Machine-learning estimates, not calculations

Formula & Theory & Remark & Work of separation [J/m²] \\
\hline
β-silicon nitride-structured Si₃N₄(101̄0) covered by Fe(110) & ML-predicted r2SCAN+rVV10 & this method failed its lab check & 3.14 \\
C2/m TaSb2(10-1) on I4/mcm RbN3(100) & ML-predicted r2SCAN+rVV10 & this method failed a lab check: work of separation & 0.25 \\
Pm-3m TiRu(110) on I4/mmm Ba2ZrO4(001) & ML-predicted r2SCAN+rVV10 & this method failed a lab check: work of separation & 1.43 \\
Pm3̄m ScAl₃(111) covered by P6₃/mmc Tc(0001) & ML-predicted r2SCAN+rVV10 & - & 3.97 \\
P6/mmm YCo₅(112̄1) covered by Pm3̄m TmTl(111) & ML-predicted r2SCAN+rVV10 & - & 3.08 \\
Pm3̄m YbHg(111) covered by P3̄m1 HfTe₂(0001) & ML-predicted r2SCAN+rVV10 & - & 1.17 \\
Pt(001) on IrO2(101) (rutile structure) & ML-predicted r2SCAN+rVV10 & this method has passed no lab check, and failed one on pairs that react & 2.58 \\
P6₃/mmc CuS(0001) covered by Pmmn Cu₃Al(001) & ML-predicted r2SCAN+rVV10 & - & 1.71 \\
I4/mcm Pt3Ge(101) on P-4m2 HgCdTe2(001) [zincblende (100)] & ML-predicted r2SCAN+rVV10 & this method failed a lab check: work of separation & 1.03 \\
Pm-3m YbPd(110) on Ia-3 Lu2O3(110) & ML-predicted r2SCAN+rVV10 & this method failed a lab check: work of separation & 1.53 \\
Sb(0001) on CeO2(110) (fluorite structure) & ML-predicted r2SCAN+rVV10 & this method failed a lab check: a work of adhesion's change between two substrates & 0.4 \\
R3̄m B₆P(101̄1) covered by P6₃/mmc AuSn(0001) & ML-predicted r2SCAN+rVV10 & this method failed a lab check: work of separation & 2.44 \\
P6₃mc ZnO(101̄0) covered by R3̄m Ca₂Pt₃O₈(0001) & ML-predicted r2SCAN+rVV10 & - & 1.42 \\
P6₃/mmc Zn(0001) covered by I4/mcm TiSb₂(110) & ML-predicted r2SCAN+rVV10 & - & 1.2 \\
Fm3̄m SrS(100) covered by Fm3̄m Co₂MnAl(110) & ML-predicted r2SCAN+rVV10 & this method failed a lab check: work of separation & 0.9 \\
Cu3Au(111) on Zr-ended CaZrO3(010) (orthorhombic perovskite structure) & ML-predicted r2SCAN+rVV10 & this method failed a lab check: a work of adhesion's change between two substrates & 1.16 \\
Pm3̄n V₃Sb(110) covered by Pm3̄m SrHg(111) & ML-predicted r2SCAN+rVV10 & - & 2.43 \\
P6₃/mmc Ti₃Al(101̄0) covered by R3̄m Y₂C(0001) & ML-predicted r2SCAN+rVV10 & - & 2.59 \\
P6/mmm YSi₂(101̄0) covered by P4₂/mnm CrO₂(100) & ML-predicted r2SCAN+rVV10 & - & 1.87 \\
P4/nmm InBi(001) on P6/mmm LaZn5(11-21) & ML-predicted r2SCAN+rVV10 & - & 1.23 \\
P4/mmm CoPt(001) covered by P6₃/mcm Hf₅Al₃N(0001) & ML-predicted r2SCAN+rVV10 & - & 4.64 \\
P3̄m1 MgO₂H₂(0001) covered by P2₁2₁2₁ BaSiO₃(001) & ML-predicted r2SCAN+rVV10 & - & 0.7 \\
V-terminated V₃Si(111) covered by Ag(111) & ML-predicted r2SCAN+rVV10 & this method has passed no lab check, and failed one on pairs that react & 2.55 \\
P6₃mc MgTe(101̄0) covered by Fm3̄m Au(110) & ML-predicted r2SCAN+rVV10 & this method failed a lab check: work of separation & 1.07 \\
P63/mmc Ti3Al(10-10) on P-62m Pd2Ge(11-21) & ML-predicted r2SCAN+rVV10 & - & 3.78 \\
I4/mmm Mn₂Au(001) covered by P6̄m2 TaN(101̄0) & ML-predicted r2SCAN+rVV10 & - & 2.7 \\
CuZn(110) on TaN-ended Ta2N(−12−11) (ε-Fe2N structure) & ML-predicted r2SCAN+rVV10 & this method has passed no lab check, and failed one on pairs that react & 3.09 \\
P4̄m2 InGaAs₂(001) [zincblende (100)] covered by Pnnm FeSe₂(101) & ML-predicted r2SCAN+rVV10 & - & 0.96 \\
Fm3̄m SnF₃(110) covered by P4₂/mnm GeO₂(110) & ML-predicted r2SCAN+rVV10 & - & 0.88 \\
Fd3̄m Ti₂C(110) covered by Im3̄m V(110) & ML-predicted r2SCAN+rVV10 & - & 4.55 \\
P4/mmm TiAl(101) on R-3m KNdS2(10-11) & ML-predicted r2SCAN+rVV10 & this method failed a lab check: work of separation & 1.03 \\
Fm3̄m NdN(100) covered by Fm3̄m TiC(100) & ML-predicted r2SCAN+rVV10 & this method failed a lab check: work of separation & 1.4 \\